Neural-network predictions (not calculations)

| formula | symmetry | system | method | remark | result |
|---|---|---|---|---|---|
| CdTe | F-43m | Nb on Te's site, in the growth that favours it most | ML-r2SCAN+rVV10 with HSE06 band edges | further charges may be stable | defect formation energy with EF halfway between the VBM and CBM 3.43 eV |
| non-crystalline aluminum niobium oxide (Nb/(Al+Nb) = 0.09) | - | - | ML-r2SCAN with HSE06's shift | a learned potential made the glass; this method failed a lab check | predicted Tauc gap 4.53 eV |
| BaAl2Ga6Sn3Se12S4 | P21 | - | ML-r2SCAN+rVV10 | - | shear modulus 19.6 GPa |
| Hf₂Ni₃Ge₅ | Cmc2₁, #36 | - | ML-r2SCAN | - | ΔHf -0.42 eV atom⁻¹ |
| Ca2Sc4In3 | P42/mnm | (100) surface | ML-r2SCAN | - | specific surface energy 1.00 J/m² |
| Ba2SrZn3Sn3Se12 | C2/c | - | ML-r2SCAN+rVV10 | - | hole effective mass 1.29 m0 |
| AgAu₅Se₃ (101) | P2₁/m, #11 | - | ML-r2SCAN | - | H adsorption energy (r2SCAN) 0.15 eV |
| YScSi | I4/mmm, #139 | - | ML-r2SCAN | - | ΔHf -0.73 eV atom⁻¹ |
| In₈As₄Ir₃ (120) | I4/m, #87 | - | ML-r2SCAN | - | work function Φ 4.25 eV |
| orthorhombic Ni₂Ge(100)/trigonal CaMg₂As₂(0001) interface | - | - | ML-r2SCAN+rVV10 | this method failed a lab check | work per unit area to separate the interface into two free surfaces 1.90 J/m² |
| GaP/In0.4375Al0.5625As on GaAs(110) | - | - | ML-HSE06 with spin–orbit coupling | this method failed a lab check | conduction band step from GaP to In₀.₄₃₇₅Al₀.₅₆₂₅As -0.04 eV |
| Mg₂Cu₉In | R-3m, #166 | - | ML-r2SCAN | - | ΔHf -0.05 eV atom⁻¹ |